Compound, Space group, Method, Separation between the lowest conduction band and the next one of the same spin [eV]
LiMn3H24I4N10, "C2/m, no. 12", ML-r²SCAN+rVV10, 0.12
yttrium cobalt rhodium oxide Y2CoRhO6, "P21/c, no. 14", ML-r²SCAN+U, 0.00